Estimated by a model fitted to DFT

Q: What does estimated r²SCAN+rVV10 give for a film of CaMg2Sb2 (0001) on Na2Se (111)?
A: The work of separation (WoS) is 0.9 J/m².